monoclinic AlSi₂₉C₂₉N (Cm, monoclinic) was studied in ML-r2SCAN, where its E_f equals -0.32 eV/atom.

rhombohedral CaRh₃Ge₇ (R3̄c, rhombohedral) was studied in ML-r2SCAN, where its E_f equals -0.44 eV/atom.